According to ML-r2SCAN, orthorhombic Zn₄Co₂NiRh₂ (space group Pmn2₁, No. 31) has a Poisson's ratio of 0.334.